Estimated by a model fitted to DFT

According to ML-estimated r²SCAN+rVV10, a film of BaH2(001) on rhombohedral InSe(0001) has a W_sep of 0.38 J/m2.
At the ML-estimated r²SCAN+rVV10 level, a film of HfB12(111) on LuIr2(111) shows a W_sep of 6.03 J/m2.
At the ML-estimated r²SCAN+rVV10 level, I4/mmm Ba2PbO4(001) on P42/mnm MgF2(100) shows a W_sep of 0.57 J/m2.
According to ML-estimated r²SCAN+rVV10, Fm-3m Pt(110) on R-3c LaCuO3(01-12) has a W_sep of 3.01 J/m2.
At the ML-estimated r²SCAN+rVV10 level, a film of TiSi2(021) (Cmcm) on RbTmS2(0001) (remark: this method failed a lab check: work of separation) shows a W_sep of 0.34 J/m2.
At the ML-estimated r²SCAN+rVV10 level, the CuPd(110)–BeO(10−10) interface (remark: this method failed a lab check: a work of adhesion's change between two substrates) shows a W_sep of 0.91 J/m2.
According to ML-estimated r²SCAN+rVV10, a film of CoSb3(110) on CuInTe2(110) has a W_sep of 1.2 J/m2.
According to ML-estimated r²SCAN+rVV10, a film of Ba2BiSbO6(11-20) on SiC(110) (F-43m) has a W_sep of 2.09 J/m2.
At the ML-estimated r²SCAN+rVV10 level, a film of MgSb2O6(001) on CeO2(111) shows a W_sep of 1.62 J/m2.
According to ML-estimated r²SCAN+rVV10, a film of Cu3Al(100) on Na2O(111) (remark: this method failed a lab check: work of separation) has a W_sep of 0.53 J/m2.
According to ML-estimated r²SCAN+rVV10, P63/mmc Co(10-10) on Pm-3m CoAl(110) has a W_sep of 4.14 J/m2.
According to ML-estimated r²SCAN+rVV10, Pna21 BiInO3(010) on F-43m NbFeSb(110) has a W_sep of 2.37 J/m2.
According to ML-estimated r²SCAN+rVV10, a film of bcc W(100) on TlAlF4(001) (remark: this method failed a lab check: work of separation) has a W_sep of 0.59 J/m2.
According to ML-estimated r²SCAN+rVV10, a film of Ti3AlC2(0001) on TiN(100) has a W_sep of 2.97 J/m2.
At the ML-estimated r²SCAN+rVV10 level, a film of PrCuS2(001) on CaBr2(100) shows a W_sep of 0.56 J/m2.
According to ML-estimated r²SCAN+rVV10, a film of MgCu2(111) on NbAs(001) has a W_sep of 3.7 J/m2.